Crystal; Space group; Theory; Remark; Result
Ti₂WSe₆; #12; ML-r2SCAN+rVV10; -; formation energy -1.0 eV/atom
Ag₂BAsS₄ (010) surface; #31; ML-r2SCAN; -; surface energy 0.2 J/m2
SrPd₂Al (010) surface; #62; ML-r2SCAN; -; work function 3.4 eV
Ba₂HgAs₂ (010) surface; #72; ML-r2SCAN; -; ionization potential 2.9 eV
P6₃mc ZnO (0001)B/I4/mmm La₂O₂Te (101) heterojunction; -; ML-r2SCAN+rVV10 with HSE06 band edges; -; valence offset (film less substrate) -1.7 eV
crystalline HfNbN2 on amorphous ZrO2; -; ML-r2SCAN; a learned potential made the glass; unrelaxed work of separation 1.8 J/m²
AgInCr₄S₈ thiospinel; -; ML-r2SCAN; -; hole mass 3.2 m_e
a-ZrO₂–crystalline VZrCd₂ interface; -; ML-r2SCAN; a learned potential made the glass; unrelaxed work of separation 2.6 J/m²
Fm3̄m ZrO₂ (110)/I4̄ Cu₂ZnSnS₄ (100); -; ML-r2SCAN+rVV10; this method failed a lab check; work of separation 0.7 J/m²
a-Ga₄₂.₁Ca₄.₂O₂₆.₉N₂₆.₉; -; ML-r2SCAN with HSE06's shift; "a learned potential made the glass; this method failed a lab check"; estimated Tauc gap 2.7 eV
Bi(0001) on LaInO3(001) (orthorhombic perovskite structure); -; ML-r2SCAN+rVV10 with HSE06 band edges; -; electron barrier 1.8 eV
ScRu₂Si (132) surface; #63; ML-r2SCAN; -; surface energy 2.1 J/m2